crystal & symmetry & system & theory & remark & result \\
\hline
ScPtGaGe & No. 36 & - & ML-r2SCAN meta-GGA & - & width of the hyperbolic frequency range 0.00 eV \\
SrMgZnF6 & P-31c & O on F's site, in the growth that favours it most & ML-r2SCAN with HSE06 band edges & further charges may be stable & ΔEf(q = -1) with the Fermi energy at the VBM 5.9 eV \\
In0.125Ga0.875As/Al0.9375Ga0.0625P on GaAs(001) & - & - & ML-HSE06 + spin-orbit coupling & - & estimated band gap of In0.125Ga0.875As 1.1 eV \\
Ca4LaCeY2S8 & No. 12 & - & ML-r2SCAN meta-GGA & - & crystal density 3.8 g/cm3 \\
C14H21HfO & No. 4 & - & ML-r2SCAN + spin-orbit coupling & - & valence-band spin splitting 1.8 meV \\
NH5CoO4P & No. 62 & - & ML-r2SCAN+rVV10 & - & estimated band-gap deformation potential dE_g/d ln V 0.4 eV \\
Sr4Fe9O17 & No. 1 & - & ML-r2SCAN+U+rVV10 & - & min(E_non-FM) − EFM -198 meV per magnetic atom \\
La9In3Ag7Pd5Ru & Imm2 & - & ML-r2SCAN meta-GGA & - & ε1 at 633 nm -3 \\
Zr6Ta2Ag3Mo4 & I4/mmm & - & ML-r2SCAN meta-GGA & - & ε1 at 633 nm 3 \\
Lu3Zn3PdAu2 & No. 1 & - & ML-r2SCAN+rVV10 & - & SOC-corrected cohesive energy 4.0 eV/atom \\
CsAu3SnSi2Te6 & R3 & - & ML-r2SCAN+rVV10 & - & estimated smallest direct gap 1.4 eV \\
Mg3SmRhO6 & No. 167 & at T = 300 K & ML-r2SCAN meta-GGA & - & median mean free path (MFP) of heat-conducting phonons 12 nm \\
CrNi5Zn4 & No. 123 & - & ML-r2SCAN meta-GGA & - & plasmonic FOM (−Re ε/Im ε) at 633 nm 0.4 \\
GaRh2Al3 & No. 63 & - & ML-r2SCAN meta-GGA & - & L* (CIELAB colour) 74 \\
Zn3Fe2TiO8 & No. 40 & - & ML-r2SCAN+U & - & fractional change in magnetic moment per fractional change in volume 0.1 \\
Mg2Mn4Sn3PdRh5 & No. 146 & - & ML-r2SCAN meta-GGA & - & σ_abs/V for a small spherical nanoparticle in water at λ = 700–1350 nm 6.3 μm²/μm³ \\
MgV3In2 & No. 123 & - & ML-r2SCAN meta-GGA & - & electronic density of states at the Fermi level N(EF) 0.39 per eV per atom \\
EuTi2Fe2SbN2 & No. 164 & - & ML-r2SCAN meta-GGA & - & elastic tensor component C33 188 GPa \\
HfMg13 & C2/m & - & ML-r2SCAN meta-GGA & - & interband part of Im ε(ω) at a photon energy of 1.5 eV 41 \\
Na3O2Se & P-3m1 & at 300 K & ML-r2SCAN+rVV10 & - & median mean free path (MFP) of heat-conducting phonons 9 nm \\
NiRh3Ga & No. 63 & - & ML-r2SCAN meta-GGA & - & elastic tensor component C66 124 GPa \\
N20H42S2 & P-1 & - & ML-r2SCAN+rVV10 & - & energy difference between the first and second conduction bands 1.2 eV \\
Ra3La4O9 & No. 146 & - & ML-r2SCAN meta-GGA & - & splitting of the top two valence bands 0.02 eV \\
SiRhAu3S5 & No. 2 & - & ML-r2SCAN meta-GGA & - & phonon contribution to the Helmholtz free energy (T = 600 K) -137 meV atom⁻¹ \\